Rough figures, taken from calculations and perturbed at random

According to approximate DFT-r2SCAN, tungsten diffusing interstitially in bixbyite Y₂O₃ (doubly positive, unpaired electrons: 2) has a migration barrier for 3D percolation of 2.05 eV. At the approximate DFT-HSE06 level, Mg on Si's site next to P on C's site in 4H-SiC [P63mc] shows a trap level E_t − E_v (+/0) of 0.83 eV. At the approximate DFT-r2SCAN level, vanadium migration by the interstitial mechanism in GeO2 [P42/mnm] (rutile, charge +2, unpaired electrons: 3) shows a migration energy barrier along the [0 0 1] direction of 1.3 eV. At the approximate DFT-HSE06 level, the complex formed by a substitutional carbon impurity at the boron site and a substitutional carbon impurity at the nitrogen site in B1 N1 [F4̄3m, cubic] shows a binding energy (> 0 is attractive) for C_B• + C_N× -> (C_B-C_N)• of 1.57 eV. At the approximate DFT-HSE06 level, vacancy-mediated nitrogen diffusion on the oxygen sublattice in wurtzite BeO (singly negative) (remark: At the highest saddle the closed shell isn't the lowest electronic state) shows a migration energy barrier E_m parallel to the (0 0 1) plane of 5.36 eV. According to approximate DFT-r2SCAN, vacancy-mediated lanthanum diffusion on the tin sublattice in rutile SnO₂ (net charge -5) (remark: The guest and the vacancy have formal charges of one sign, so they may repel, and be kept together only by the definition) has a migration energy barrier along the [0 0 1] direction of 3.21 eV. According to approximate DFT-r2SCAN, carbon diffusing interstitially in monoclinic ZrO₂ (net charge +4) has a migration energy barrier along the [0 0 1] direction of 1.35 eV. According to approximate DFT-HSE06, the complex formed by a substitutional germanium impurity at the silicon site and a nitrogen vacancy in β-Si₃N₄ has a trap level E_t − E_v (3+/+) of 0.46 eV. According to approximate DFT-HSE06, the complex formed by a substitutional scandium impurity at the hafnium site and a substitutional yttrium impurity at the hafnium site in monoclinic HfO₂ (remark: the host may rearrange around Sc_Hf–Y_Hf(+2); the host may rearrange around Sc_Hf(+1); the host may rearrange around Y_Hf(+1)) has a binding energy (> 0 is attractive) for Sc_Hf• + Y_Hf• -> (Sc_Hf-Y_Hf)•• of 0.97 eV. According to approximate DFT-r2SCAN, chromium diffusing interstitially in wurtzite ZnO (triply positive, unpaired electrons: 3) has a migration energy barrier E_m parallel to the (0 0 1) plane of 1.29 eV. According to approximate DFT-HSE06, the complex formed by aluminum at a substitutional site and gallium at a substitutional site in diamond cubic Si [Fd3̄m, cubic] has a binding energy (> 0 is attractive) for neutral defects of 0.74 eV. At the approximate DFT-HSE06 level, a substitutional hafnium impurity at the aluminum site in wurtzite AlN shows a trap depth E_c − E_t (0/−) of 0.25 eV.